Values estimated by a neural network (not calculations):

According to ML-r2SCAN, TbMnSb2 [Immm] has an elastic constant (C33) of 113 GPa. At the ML-r2SCAN level, LaIr2GeAs [P4/nmm] shows an elastic constant (C33) of 252 GPa.